Surrogate-model predictions

{"formula": "quartz-type GeO2", "case": "As_Ge-Lu_Ge complex", "xc": "surrogate HSE06", "remark": "shallow levels aren't counted", "transition level below conduction band (+2/+1) [eV]": 5.04}
{"formula": "alpha-Al2O3", "sg": "R-3c", "case": "O at an interstitial site and Na occupying one Al site side by side", "xc": "estimated HSE06", "remark": "shallow levels aren't counted", "distance of the +2/+1 level below the conduction band [eV]": 7.71}
{"formula": "beta-SiC", "case": "C monovacancy in the first coordination shell of one P atom in place of a host Si atom", "xc": "surrogate HSE06", "remark": "shallow levels aren't counted", "distance of the +1/0 level below the conduction band [eV]": 0.33}
{"formula": "silicon", "case": "Cl on Si's site next to Pt on Si's site", "xc": "estimated HSE06", "remark": "shallow levels aren't counted", "CBM-referenced depth of ε(+1/0) [eV]": 0.3}
{"formula": "monoclinic ZrO2", "sg": "P21/c", "case": "Cd on the Zr sublattice and substitutional Si on the Zr site side by side", "xc": "ML-estimated HSE06", "remark": "shallow levels aren't counted", "transition level below conduction band (+1/0) [eV]": 4.55}
{"formula": "bixbyite Y2O3", "case": "1NN complex of the V_Y defect with a single Ni atom replacing Y", "xc": "estimated HSE06", "remark": "shallow levels aren't counted", "depth of the -2/-3 level below the CBM [eV]": 3.51}
{"formula": "fluorite CeO2", "case": "Cl on O's site next to a vacancy of Ce", "xc": "ML-predicted HSE06", "remark": "shallow levels aren't counted", "0/-1 level below the conduction band minimum [eV]": 2.24}
{"formula": "wurtzite GaN", "case": "V_Ga vacancy beside In at a Ga site", "xc": "ML-HSE06", "remark": "shallow levels aren't counted", "+1/0 level below the conduction band minimum [eV]": 2.51}
{"formula": "zinc-blende GaAs", "sg": "F-43m", "case": "Be_Ga-Mn_Ga complex", "xc": "ML-predicted HSE06", "remark": "shallow levels aren't counted", "distance of the 0/-1 level below the conduction band [eV]": 0.99}
{"formula": "wurtzite AlN", "case": "N_i interstitial paired with a Ni_i interstitial", "xc": "ML-predicted HSE06", "remark": "shallow levels aren't counted", "-1/-3 level below the conduction band minimum [eV]": 0.61}
{"formula": "beta-Si3N4", "case": "O interstitial beside a missing N atom", "xc": "ML-estimated HSE06", "remark": "shallow levels aren't counted", "charge transition level (+2/+1) below the conduction band minimum [eV]": 5.6}
{"formula": "A-type La2O3", "case": "C on La's site next to S on O's site", "xc": "ML-predicted HSE06", "remark": "shallow levels aren't counted", "+5/+3 transition level relative to the CBM (downward) [eV]": 3.56}